Machine-learning estimates, not calculations

Compound  Method  Work of separation W_sep [J/m²]
I4/mcm Zr2Ni(110) on P63/mcm Sc5Ge3(0001)  estimated r2SCAN+rVV10  2.72